Properties predicted by machine learning for real and hypothetical materials (not first-principles results):

| crystal | space group | method | result |
|---|---|---|---|
| BaMg2F6 (10-11) | P-31m | ML-r²SCAN+U | VBM depth below vacuum 8.48 eV |
| Cr3Co4Ag2S10 | P-43m | ML-r2SCAN | formation energy -0.55 eV per atom |
| RbK2TaSe4 | I-42m | ML-r²SCAN+rVV10 | bulk modulus B 20.1 GPa |
| Au(111) on MgF2(100) (rutile structure) | - | ML-r²SCAN+rVV10 with HSE06 band edges | electron injection barrier 3.25 eV |